Estimated by a model fitted to DFT

[ML-r²SCAN+rVV10] Pnma SrCO₃ (101) covered by Pm3̄m VRh₃ (100) (remark: this method failed a lab check: work of separation): work of separation = 0.98 J/m²
[ML-r²SCAN+rVV10] Fm-3m Rb2TeCl6(110) on Cc Cu2SiS3(010): work of separation = 0.42 J/m²
[ML-r²SCAN+rVV10] Pm3̄m Sr₃BiN (110) covered by Pm3̄m PdCu₃ (110) (remark: this method failed a lab check: work of separation): work of separation = 2 J/m²
[ML-r²SCAN+rVV10] I4/mmm In(110) on P-6m2 MoP(0001): work of separation = 3.25 J/m²
[ML-r²SCAN+rVV10] I4̄2d ZnCN₂ (100) covered by P4₂/mnm RuO₂ (101) (remark: this method failed a lab check: work of separation): work of separation = 0.87 J/m²
[ML-r²SCAN+rVV10] Pmmn Cu₃Al (100) covered by Pm3̄m TiTc (100): work of separation = 3.56 J/m²
[ML-r²SCAN+rVV10] P6₃/mmc Pm (0001) covered by Pm3̄m CuAu₃ (110): work of separation = 3.29 J/m²
[ML-r²SCAN+rVV10] Fd-3m LaNi2(111) on R-3m B6P(0001) (remark: this method failed a lab check: work of separation): work of separation = 3.08 J/m²
[ML-r²SCAN+rVV10] Pnma PdSi (011) covered by Pm3̄m LaPd₃ (100): work of separation = 3.42 J/m²
[ML-r²SCAN+rVV10] R3̄c LaAlO₃ (112̄0) covered by Fd3̄m LiGa (110) (remark: this method failed a lab check: work of separation): work of separation = 1.06 J/m²
[ML-r²SCAN+rVV10] P42/mnm IrO2(100) on P6/mmm ScB2(10-11): work of separation = 4.56 J/m²
[ML-r²SCAN+rVV10] I-42d ZnGeP2(110) on Fm-3m NaF(100): work of separation = 0.23 J/m²
[ML-r²SCAN+rVV10] R3̄m Bi₄Se₃ (0001) covered by I4/m Hf₅Te₄ (100): work of separation = 0.46 J/m²
[ML-r²SCAN+rVV10] Pn3̄m Cu₂O (110) covered by I4/mmm Ca₄As₂O (001): work of separation = 2 J/m²
[ML-r²SCAN+rVV10] CuPd (110) in contact with SrSnO₃ (001) (remark: this method failed a lab check: a work of adhesion's change between two substrates): work of separation = 1.51 J/m²
[ML-r²SCAN+rVV10] Pmmn CrSBr (001) covered by R3̄m MoB₂ (101̄4) (remark: this method failed a lab check: work of separation): work of separation = 0.41 J/m²
[ML-r²SCAN+rVV10] Fd3̄m MgCu₂ (100) covered by Fd3̄m YIr₂ (100): work of separation = 2.97 J/m²
[ML-r²SCAN+rVV10] I4/mmm In(110) on Fm-3m Au(110): work of separation = 2.13 J/m²
[ML-r²SCAN+rVV10] Pnma NiSi (111) covered by P6₃/mcm Ti₅Si₃ (101̄0): work of separation = 4.38 J/m²
[ML-r²SCAN+rVV10] Pm-3m VRh3(100) on P63/mmc Ti(0001): work of separation = 5.9 J/m²
[ML-r²SCAN+rVV10] R3̄c LaCuO₃ (101̄4) covered by Pm3̄m TbHg (110): work of separation = 4.6 J/m²
[ML-r²SCAN+rVV10] F4̄3m ZnS (110) covered by Pca2₁ CoAsS (010): work of separation = 0.3 J/m²
[ML-r²SCAN+rVV10] R3̄m Sr₂NI (0001) covered by Pnma BaCu₂Se₂ (101): work of separation = 0.98 J/m²
[ML-r²SCAN+rVV10] R3̄ NaBiO₃ (0001) covered by Pm3̄m NbIr₃ (111) (remark: this method failed a lab check: work of separation): work of separation = 3.97 J/m²